Machine-learning estimates, not calculations

With ML-predicted r²SCAN+rVV10, we obtain for P63/mmc Pt2B(0001) on P63mc CdSe(0001)A (remark: this method failed a lab check: work of separation) a work of interfacial separation of 1.31 J m-2.
Calculations on a tetragonal Bi₂O₂Se(101)/rhombohedral NaHoS₂(101̄1) junction with ML-predicted r²SCAN+rVV10 yield a work of interfacial separation of 0.71 J m-2.
Calculations on a tetragonal TiH₂(101)/cubic ScPd₃(100) junction with ML-predicted r²SCAN+rVV10 yield a work of interfacial separation of 3.01 J m-2.
Calculations on an α-Ta(110)/orthorhombic FeP₂(010) junction with ML-predicted r²SCAN+rVV10 (remark: this method failed a lab check: work of separation) yield a work of interfacial separation of 4.21 J m-2.